Neural-network predictions for materials that may not exist (not simulated directly)

Compound, Symmetry, Case, Theory, Remark, Result
SnSe2O4, R-3m, "Se and Sn on each other's sites, charge: 0", ML-r2SCAN+rVV10, -, formation energy of a pair of neighbouring anti-site defects 2.34 eV
Ba6Ti3Cd10Te14Se8(100) surface, C2/m, from the bulk band edges, ML-r2SCAN+rVV10, -, valence band maximum below the vacuum level 4.92 eV
KNaCeBr6, P-31c, -, ML-r2SCAN+rVV10, -, hole effective mass mp* 11.8 mₑ
film of Ta(110) on BaZrO3(110), -, -, ML-r2SCAN+rVV10 with HSE06 band edges, this method failed a lab check, Schottky barrier to the conduction band 0.39 eV
amorphous Al0.9Ti0.1O1.55 on 4H-SiC, -, -, ML-r2SCAN with hybrid band edges, a learned potential made the glass; this method failed a lab check, "conduction band offset (CBO, Al0.9Ti0.1O1.55 relative to 4H-SiC) 0.72 eV"
LiCeF4, I41/a, -, ML-r2SCAN+U, without LO-TO splitting, highest phonon wavenumber at q = 0 (without LO–TO splitting) 496 cm^-1
NiNp2O6, Pbam, "Ni vacancy diffusion, ion charge: 2, path: the easiest", ML-HSE06 on a learned potential's paths, -, migration barrier 1.74 eV
Rb5NdO4, Pbca, -, ML-DFT-r2SCAN, -, αV/3 at 300 K 20.6 10⁻⁶/K
Pt(111) on V2O5(001) (shcherbinaite structure), -, -, ML-r2SCAN+rVV10 with HSE06 band edges, -, Schottky barrier to the conduction band 0.50 eV
Na4In3Ge4BiTe12, P-1, "Ge monovacancy, at the allowed chemical potentials that minimize its formation energy", ML-r2SCAN with HSE06 band edges, further charges may be stable, formation energy with the Fermi level at midgap 0.68 eV
trigonal SiO2(10-10)/TiO2(101) [P42/mnm] interface, -, -, ML-r2SCAN+rVV10 with HSE06 band edges, -, valence band discontinuity ΔEv (positive if higher in SiO2) -1.62 eV
Mn3As2(010) surface, Cmc21, -, ML-DFT-r2SCAN, -, surface formation energy 0.76 J/m²
Ga3Mg gate electrode on a-Al2O3, -, -, ML-DFT-r2SCAN, a learned potential made the glass; this method failed a lab check, "effective gate work function φm,eff 3.57 eV"
lithium iron dioxide (LiFeO2), R-3m, (10-14) face, ML-DFT-r2SCAN, -, surface formation energy 0.82 J/m²
single-layer PtS2/Ir(110), -, -, ML-r2SCAN+rVV10 with HSE06 band edges, this method failed a lab check, Schottky barrier to the conduction band 1.27 eV
CaLa3Mg4Ga2Rh5Au, Pmmn, -, ML-DFT-r2SCAN, -, plasma frequency ωp 2.98 eV